ML-r²SCAN gives a (11-20)-oriented Al3PdNb2 surface (P6_3/mmc) a γ_surf of 2.20 J m-2.